tetragonal KCdAsO4 (space group I-4, no. 82); ML-r2SCAN; distance to the next valence band 0.061 eV
orthorhombic Cs4Au2AsP (space group Amm2, no. 38); ML-r²SCAN+rVV10; distance to the next valence band 0.760 eV